Estimates from a network trained on simulations for known or invented materials (not simulated directly)

bilayer CdI2O6
functional: ML-r²SCAN+rVV10
remark: this method failed a lab check
work of separation: 0.789 J/m^2